Formula & Functional & Remark & φBn [eV] \\
\hline
Pt(100) [Fm-3m]/FeGa3(001) [P42/mnm] interface & ML-r²SCAN+rVV10 with HSE06 band edges & this method failed a lab check & 0.52 \\
Pt(111) [Fm-3m]/Bi4Ge3O12(110) [I-43d] interface & ML-r²SCAN+rVV10 with HSE06 band edges & this method failed a lab check & 2.49 \\
Mo(110) [Im-3m]/Si3Ge(210) [P-4m2] [diamond structure (310)] interface, coincidence cell 2 & ML-r²SCAN+rVV10 with HSE06 band edges & this method failed a lab check & 0.43 \\
Pt(110) [Fm-3m]/Tl2PtCl6(110) [Fm-3m] interface & ML-r²SCAN+rVV10 with HSE06 band edges & this method failed a lab check & 0.42 \\
ScTe(10-10) [P63/mmc]/AgAlTe2(110) [I-42d] interface, coincidence cell 2 & ML-r²SCAN+rVV10 with HSE06 band edges & this method failed a lab check & 0.75 \\
Au(111) [Fm-3m]/SrMoO4(101) [I41/a] interface & ML-r²SCAN+rVV10 with HSE06 band edges & this method failed a lab check & 2.64 \\
TaSb2(001) [C2/m]/C(110) [Fd-3m] interface & ML-r²SCAN+rVV10 with HSE06 band edges & this method failed a lab check & 4.31 \\
Fe(110) [Im-3m]/Ca4As2O(001) [I4/mmm] interface & ML-r²SCAN+rVV10 with HSE06 band edges & this method failed a lab check & 0.17 \\
Ni3P(100) [I-4]/Ca4Al6O13(100) [I-43m] interface, coincidence cell 2 & ML-r²SCAN+rVV10 with HSE06 band edges & this method failed a lab check & 2.09 \\
HgIn(01-12) [R-3m]/LuPO4(110) [I41/amd] interface & ML-r²SCAN+rVV10 with HSE06 band edges & this method failed a lab check & 3.17 \\
P-62m TaN(11-20) on F-43m CdS(100) & ML-r²SCAN+rVV10 with HSE06 band edges & this method failed a lab check & 1.32 \\
I41md NbP(101) on Fm-3m NaH(100) & ML-r²SCAN+rVV10 with HSE06 band edges & this method failed a lab check & 1.74 \\
NbN(100) [Fm-3m]/CaI2(0001) [P-3m1] interface & ML-r²SCAN+rVV10 with HSE06 band edges & this method failed a lab check & 0.32 \\
P6222 NbGe2(10-10) on P3221 CaIr2P2(10-10) & ML-r²SCAN+rVV10 with HSE06 band edges & this method failed a lab check & 0.41 \\
Ta2N(0001) [P-31m]/NaCl(100) [Fm-3m] interface & ML-r²SCAN+rVV10 with HSE06 band edges & this method failed a lab check & 1.27 \\
AuSn4(010) [Ccce]/SiO2(101) [P41212] interface & ML-r²SCAN+rVV10 with HSE06 band edges & this method failed a lab check & 3.21 \\